Machine-learning estimates, not calculations

[surrogate HSE06] HfO2 (Pca21), vacancy-mediated As diffusion, polar orthorhombic, on O's site, paired with a vacancy of O, charge +1: migration barrier = 2.23 eV
[ML-predicted HSE06] zinc-blende InP (F-43m), first-neighbour pair formed by the Ga-on-P substitution and one Ba atom in place of a host In atom: binding energy (positive if they attract) (Ba_In(-1) + Ga_P(+1) → Ba_In–Ga_P(0)) = 0.75 eV
[ML-HSE06] wurtzite GaN (P63mc), Fe_Ga-Ni_i pair: defect-pair binding energy for Fe_Ga(0) + Ni_i(+2) → Fe_Ga–Ni_i(+2) = 0.17 eV
[ML-predicted HSE06] In2O3 (Ia-3), interstitial W diffusion, bixbyite, charge +4: energy barrier for diffusion (excluding formation) = 1.76 eV
[surrogate HSE06] 3C-SiC, Pd_C substitutional defect and P at a site normally held by Si side by side (remark: shallow levels aren't counted): transition level for +1/0 relative to the VBM = 0.99 eV
[surrogate HSE06] silicon, first-neighbour pair formed by an interstitial N atom and an interstitial Cr atom: complex binding energy, Cr_i(+1) + N_i(0) → Cr_i–N_i(+1) = 1.46 eV
[ML-HSE06] rutile SnO2 (P42/mnm), substitutional Zr on the Sn sublattice beside Hf at a Sn site: energy released by the reaction Hf_Sn(0) + Zr_Sn(+1) → Hf_Sn–Zr_Sn(+1) = 0.27 eV
[ML-predicted HSE06] α-quartz SiO2, 1NN complex of Se substituting for O with one Y atom in place of a host Si atom: defect-pair binding energy for Se_O(+1) + Y_Si(+1) → Se_O–Y_Si(+2) = 3.65 eV
[surrogate HSE06] beta-Si3N4 (P63/m), Na on Si's site next to Zn on Si's site: association energy for Na_Si(+1) + Zn_Si(0) → Na_Si–Zn_Si(+1) = 1.48 eV
[estimated HSE06] BN (F-43m), Li at a B site paired with Ta at a B site (remark: shallow levels aren't counted): transition level above valence band (0/-1) = 4.49 eV
[ML-HSE06] fluorite CaF2, C on F's site next to a vacancy of Ca: binding energy (positive if they attract) (C_F(+5) + v_Ca(-2) → C_F–v_Ca(+3)) = 4.7 eV
[ML-estimated HSE06] cubic Sc2O3 (Ia-3), Hf in place of one Sc atom next to N substituting for O: fixed-charge binding energy (q = +5) = -1.22 eV
[surrogate r2SCAN] AlAs (F-43m), Mo(i) [0], zinc-blende: activation energy for migration = 1.48 eV
[ML-predicted r2SCAN] ZnTe (F-43m), Si hopping via vacancies, zinc-blende, on Zn's site, paired with a vacancy of Zn, charge -2: energy barrier for diffusion (excluding formation) = 1.61 eV
[ML-estimated HSE06] β-Ga2O3, carbon atom occupying an oxygen site paired with nitrogen in place of one oxygen atom (remark: shallow levels aren't counted): position of the +3/+1 level above the VBM = 2.63 eV
[ML-estimated HSE06] θ-Al2O3, one Ca atom in place of a host Al atom paired with Ba occupying one Al site at nearest-neighbour distance: binding energy at E_F = mid-gap = -0.23 eV
[ML-estimated HSE06] HfZrO4 (Pc), 1NN complex of the Sc-on-Hf substitution with O occupying one Zr site, an ordered alloy: binding energy of the neutral pair = 1.23 eV
[surrogate HSE06] hexagonal La2O3, Ga_La-Y_La complex: charge-conserving binding energy for Ga_La(0) + Y_La(0) → Ga_La–Y_La(0) = 0.15 eV
[ML-estimated HSE06] zinc-blende GaAs (F-43m), In_Ga-Ni_i complex: binding energy at E_F = mid-gap = 0.08 eV
[surrogate HSE06] wurtzite AlN (P63mc), Be_Al-Cl_N complex (remark: shallow levels aren't counted): transition level for +1/-1 relative to the VBM = 5.32 eV
[ML-HSE06] rhombohedral LaAlO3, interstitial C atom in the first coordination shell of B occupying one Al site: binding energy of the pair in charge state -1 = 1.2 eV
[ML-predicted HSE06] monoclinic ZrO2, complex of the Cl-on-O substitution and C at an interstitial site at nearest-neighbour separation: pair binding energy at total charge +5 = -0.32 eV
[surrogate HSE06] rutile GeO2, C interstitial beside Y on the Ge site: binding energy for all-neutral constituents = 3.3 eV
[ML-estimated HSE06] bulk 2H-MoS2, complex of N at a site normally held by S and In substituting for Mo at nearest-neighbour separation: charge-neutral pair binding energy = 0.26 eV